trigonal Rb3GdB2O6 (P-3m1) / ML-r²SCAN+rVV10 / modulus of rigidity (G) 24.7 GPa
orthorhombic barium gold tin selenide (BaAu2SnSe4) (C222_1) / ML-r²SCAN and r²SCAN+rVV10 / static dielectric constant κ 13.1
rhombohedral palladium lead silicide (Pd3Pb3Si4) (R-3), (41-50) face / ML-r²SCAN+rVV10 / work function φ 4.31 eV
HfRu/gallium arsenide (001) contact / ML-r²SCAN with HSE06 band edges (remark: this method failed a lab check) / Schottky barrier height for electrons 0.52 eV
tetragonal intermetallic NdNi2Pt2(103) surface (I4/mmm) / ML-r2SCAN meta-GGA / sulfur adsorption energy calculated with the r²SCAN functional -2.39 eV
LiTi2O4(OH) homobilayer / ML-r²SCAN+rVV10 (remark: this method failed a lab check) / work of separation 0.483 J m⁻²
monoclinic tripotassium phosphate (K3PO4) (P2/c), (10-1) face / ML-r²SCAN+rVV10 / valence band maximum below the vacuum level 3.85 eV
P-3m1 ZrTe2(0001) on Cmc21 Al4CO4(110) / ML-r²SCAN+rVV10 with HSE06 band edges (remark: this method failed a lab check) / Schottky barrier height for electrons 3.12 eV
triclinic silver palladium ruthenium fluoride (Ag2PdRuF8) (P-1) / ML-HSE06 hybrid DFT / estimated energy gap 2.14 eV
orthorhombic Al2GeMo3Ru (Pmma) / ML-r2SCAN meta-GGA / K0 217 GPa
monoclinic calcium zinc germanide (CaZnGe2) (P2_1/m) / ML-r2SCAN meta-GGA / modulus of rigidity (G) 32.8 GPa
triclinic Cr4Al3Ce2Ca3S18 (P-1) / ML-r²SCAN+U / valence-band hole effective mass 8.8 m₀